formula  space group  system  theory  surface energy [J/m2]
BaZnI4  P21/c  (001) surface  ML-r²SCAN  0.11